Estimates for ideal, clean interfaces

- film of cubic ZrRu (110) on orthorhombic barium disilicate (100): surrogate r²SCAN+rVV10 (remark: this method failed a lab check: work of separation) work of separation per unit area 1.05 J m-2
- film of cubic SrN2O6 (111) on hexagonal zinc oxide (0001)A: surrogate r²SCAN+rVV10 work of separation per unit area 1.01 J m-2
- silver (001)/silica (110) (rutile type): surrogate r²SCAN+rVV10 (remark: this method failed a lab check: a work of adhesion's change between two substrates) interface separation energy 0.76 J m-2
- P4/nmm TmOI(001) on C2/c V2Se9(110): surrogate r²SCAN+rVV10 work of separation per unit area 0.15 J m-2
- film of orthorhombic molybdenum trioxide (100) on cubic copper(I) iodide (100): surrogate r²SCAN+rVV10 work of separation per unit area 0.33 J m-2
- film of stannite silver zinc tin sulfide (001) on orthorhombic molybdenum trioxide (100): surrogate r²SCAN+rVV10 work of separation per unit area 0.41 J m-2
- P-4m2 AlGaAs2(001) [zincblende (100)] on Fm-3m CaSe(100): surrogate r²SCAN+rVV10 work of separation per unit area 0.74 J m-2
- film of cubic indium phosphide (100) on cubic praseodymium nitride (100): surrogate r²SCAN+rVV10 work of separation per unit area 0.95 J m-2